Machine-learning estimates, not calculations

Within ML-predicted r2SCAN+rVV10, cubic SrZrO3(110)/hexagonal SrCuAs(10-12) is found to have a work of separation of 1.35 J m⁻².
tetragonal Ba2Nb5O9(001)/orthorhombic As2O5(100) was studied in ML-predicted r2SCAN+rVV10 (remark: this method failed a lab check: work of separation), where its work of separation equals 3.19 J m⁻².
Within ML-predicted r2SCAN+rVV10, P63/mcm Ti5Si3(10-10) on Ima2 Ca2Al2O5(010) (remark: this method failed a lab check: work of separation) is found to have a work of separation of 2.56 J m⁻².
Hf(0001) on top of scheelite-structured CaWO4(001) was studied in ML-predicted r2SCAN+rVV10 (remark: this method failed a lab check: a work of adhesion's change between two substrates), where its work of separation equals 2.16 J m⁻².
orthorhombic Pd3Te2(021)/tetragonal FePt(001) was studied in ML-predicted r2SCAN+rVV10, where its work of separation equals 3.31 J m⁻².
Within ML-predicted r2SCAN+rVV10, TaN(10-11) [P-6m2]/α-W(111) is found to have a work of separation of 5.34 J m⁻².
Within ML-predicted r2SCAN+rVV10, hexagonal Nb5N6(0001)/monoclinic Nb2Se(100) is found to have a work of separation of 1.75 J m⁻².
cubic Ir(110)/tetragonal Na2HgO2(110) was studied in ML-predicted r2SCAN+rVV10 (remark: this method failed a lab check: work of separation), where its work of separation equals 2.1 J m⁻².